1. Zr8Te35Se5 (#221): ML-optB86b-vdW estimated band gap 0.00 eV
2. amorphous Fe45Mg36Ti19 oxide: ML-DFT (r2SCAN) (remark: a learned potential made the glass) static dielectric constant 15.6
3. NiGe on ZnO(0001): ML-DFT (r2SCAN) interface energy 1.43 J/m²
4. Lu3Fe4Ge4 (Immm), (001) surface: an ML model of the study of adsorption in HSE06+D4 (starting from r2SCAN's structures) adsorption energy of O by HSE06+D4 -2.56 eV
5. lithium triniobate (#63): ML-DFT (r2SCAN) static dielectric constant 16.6
6. Nb2AgPtSe6 (#47): ML-r2SCAN+rVV10 (remark: without LO-TO splitting) highest zone-center phonon frequency 281 cm⁻¹
7. Sb2C3 (#2), carbon interstitial migration, path: the easiest: ML-r2SCAN on a learned potential's paths migration barrier 0.87 eV
8. YLa2In3 (Imm2): ML-DFT (r2SCAN) estimated band gap 0.00 eV
9. Cu3MoO3 (Pmm2): ML-DFT (r2SCAN) plasma frequency 3.46 eV
10. GaAlP2 (P-4m2), (112) surface: ML-r2SCAN+rVV10 ionization potential 5.80 eV
11. C24H42P2S2Pd (P-1): ML-r2SCAN+rVV10 mean electron effective mass 8.1 electron masses
12. orthorhombic Bi2GeO5(100) covered by hexagonal MoSe2(0001): ML-r2SCAN+rVV10 with HSE06 band edges valence offset (film less substrate) 2.29 eV